ML-r2SCAN predicts that orthorhombic ZnCdAg2Sb4O14 [Imm2] has a hole polaron coupling constant (Froehlich alpha) of 3.
ML-r2SCAN predicts that orthorhombic SrTeS3 [Amm2] has a hole polaron coupling constant (Froehlich alpha) of 1.7.
ML-r2SCAN predicts that trigonal BaSi(InO3)2 [P321] has a hole polaron coupling constant (Froehlich alpha) of 8.
ML-r2SCAN predicts that RbNa2CuO2 [I4mm] has a hole polaron coupling constant (Froehlich alpha) of 9.
ML-r2SCAN predicts that Mg3Cr6B12N8O27 [P3m1] has a hole polaron coupling constant (Froehlich alpha) of 2.5.
ML-r2SCAN predicts that monoclinic CuPo(CO3)2 [P21/m] has a hole polaron coupling constant (Froehlich alpha) of 5.
ML-r2SCAN gives hexagonal YSF a hole polaron coupling constant (Froehlich alpha) of 2.4.
ML-r²SCAN+rVV10 and r²SCAN predicts that tetragonal Al10Sn3Te20Pb3 [P-42m] has a hole polaron coupling constant (Froehlich alpha) of 1.3.
ML-r²SCAN+rVV10 and r²SCAN gives SiOSe [P21/c] a hole polaron coupling constant (Froehlich alpha) of 1.7.
ML-r²SCAN+rVV10 and r²SCAN gives monoclinic C14H12Cl3N5Os [C2/c] a hole polaron coupling constant (Froehlich alpha) of 5.
ML-r²SCAN+rVV10 and r²SCAN predicts that tetragonal BiPS4 [I41/acd] has a hole polaron coupling constant (Froehlich alpha) of 2.9.
ML-r2SCAN predicts that monoclinic Ca2Mg5Ti8O22F2 [C2/m] has a hole polaron coupling constant (Froehlich alpha) of 6.
ML-r²SCAN+rVV10 and r²SCAN predicts that orthorhombic PaOF3 [P212121] has a hole polaron coupling constant (Froehlich alpha) of 7.
ML-r2SCAN predicts that Ba4Zr3TiS12 [R3m] has a hole polaron coupling constant (Froehlich alpha) of 2.0.
ML-r²SCAN+rVV10 and r²SCAN gives monoclinic SrAuGaSe3 [C2/m] a hole polaron coupling constant (Froehlich alpha) of 1.6.
ML-r²SCAN+rVV10 and r²SCAN predicts that Ra4Zn2As3P [Cmc21] has a hole polaron coupling constant (Froehlich alpha) of 1.0.